ML-r2SCAN+rVV10 predicts that tetragonal K<sub>2</sub>MgSrAs<sub>2</sub> [P-4m2, no. 115] has an in-plane (ab) electron effective mass of 0.204 m₀.
ML-r2SCAN gives tetragonal B<sub>2</sub>SbP [I-42d, no. 122] an in-plane (ab) electron effective mass of 0.282 m₀.
ML-r2SCAN+U predicts that rhombohedral Ca<sub>3</sub>TeO<sub>6</sub> [R-3, no. 148] has an in-plane (ab) electron effective mass of 0.55 m₀.
ML-r2SCAN+rVV10 gives hexagonal Rb<sub>2</sub>KP [P6<sub>3</sub>/mmc, no. 194] an in-plane (ab) electron effective mass of 0.200 m₀.
ML-r2SCAN predicts that Sc2CuAgO4 [P-6m2] has an in-plane (ab) electron effective mass of 1.02 m₀.
ML-r2SCAN+rVV10 predicts that TlSnAsF6 [P3] has an in-plane (ab) electron effective mass of 1.21 m₀.
ML-r2SCAN gives KNpO2(CO3) [P63/mmc] an in-plane (ab) electron effective mass of 19.3 m₀.
ML-r2SCAN+U gives rhombohedral Ca<sub>3</sub>ScRhO<sub>6</sub> [R-3c, no. 167] an in-plane (ab) electron effective mass of 7.5 m₀.
ML-r2SCAN+U predicts that tetragonal Ca<sub>6</sub>Nb<sub>6</sub>Se<sub>3</sub>O<sub>25</sub> [I4<sub>1</sub>/amd, no. 141] has an in-plane (ab) electron effective mass of 1.34 m₀.
ML-r2SCAN gives calcium silicofluoride [R-3, No. 148] an in-plane (ab) electron effective mass of 0.61 m₀.
ML-r2SCAN gives tetragonal Sr<sub>2</sub>ZnF<sub>6</sub> [I4/mmm, no. 139] an in-plane (ab) electron effective mass of 0.58 m₀.
ML-r2SCAN predicts that tetragonal Tl<sub>3</sub>O(NO<sub>2</sub>) [I4cm, no. 108] has an in-plane (ab) electron effective mass of 0.31 m₀.
ML-r2SCAN predicts that trigonal Fr<sub>3</sub>Gd(AsO<sub>4</sub>)<sub>2</sub> [P-3m1, no. 164] has an in-plane (ab) electron effective mass of 0.39 m₀.
ML-r2SCAN predicts that Rb3AgCl4 [I4/mmm] has an in-plane (ab) electron effective mass of 0.47 m₀.
ML-r2SCAN gives rhombohedral La<sub>3</sub>SnO<sub>6</sub> [R-3, no. 148] an in-plane (ab) electron effective mass of 4.6 m₀.
ML-r2SCAN+U predicts that trigonal SrZnMnF<sub>6</sub> [P312, no. 149] has an in-plane (ab) electron effective mass of 0.54 m₀.
ML-r2SCAN+rVV10 gives tetragonal SrZnBr<sub>4</sub> [I4<sub>1</sub>/a, no. 88] an in-plane (ab) electron effective mass of 0.32 m₀.
ML-r2SCAN+U gives rhombohedral GaTiB<sub>2</sub>O<sub>6</sub> [R3, no. 146] an in-plane (ab) electron effective mass of 11.9 m₀.
ML-r2SCAN+rVV10 predicts that rhombohedral Ag<sub>3</sub>VSe<sub>3</sub>S [R3m, no. 160] has an in-plane (ab) electron effective mass of 6.1 m₀.
ML-r2SCAN predicts that hexagonal Rb<sub>2</sub>PtGe<sub>3</sub>O<sub>9</sub> [P6<sub>3</sub>/m, no. 176] has an in-plane (ab) electron effective mass of 2.59 m₀.
ML-r2SCAN+U+rVV10 gives MnHfI6 [R-3] an in-plane (ab) electron effective mass of 1.70 m₀.
ML-r2SCAN gives tetragonal MgSiF<sub>6</sub> [P4/ncc, no. 130] an in-plane (ab) electron effective mass of 0.58 m₀.
ML-r2SCAN+U gives rhombohedral BiFe(AlO<sub>3</sub>)<sub>2</sub> [R-3, no. 148] an in-plane (ab) electron effective mass of 14.4 m₀.
ML-r2SCAN predicts that hexagonal BaTcH<sub>9</sub> [P6<sub>3</sub>/mmc, no. 194] has an in-plane (ab) electron effective mass of 1.58 m₀.